Values estimated by a neural network:

When tetragonal ordered Hf0.2Ti0.8Ru (P4/mmm, #123) is calculated with ML-DFT (r2SCAN), the interband ε_2 at 0.5 eV is 20.0.
We ran ML-r²SCAN+rVV10 and r²SCAN on AgInGeSe4 (I-4) and found that its longitudinal e_max is 0.23 C m⁻².
We ran ML-hybrid DFT (HSE06) on tetragonal Ti5O6S4 (I4/mmm, #139) and found that its magnetization M is 0.000 μB/atom.
We ran ML-DFT (r2SCAN) on Pd5TlSb (P4/mmm) and found that its elastic tensor component C11 is 186 GPa.
We ran ML-DFT (r2SCAN) on orthorhombic AlSi3Pd3Rh6 (Pmm2, #25) and found that its ρ is 9.7 g/cc.
When CaCo9O2 (P4/mbm) is calculated with ML-DFT (r2SCAN), the electrical resistivity times electron MFP is 20.9 ×10⁻¹⁶ Ω m².
When hexagonal Cd3Ag (P6_3/mmc, #194) is calculated with ML-DFT (r2SCAN), the reflectance at 450 nm is 79.0 %.
When trigonal Ti2HfTe (P3m1, #156) is calculated with ML-DFT (r2SCAN), the lowest volume plasmon energy E_p is 18.3 eV.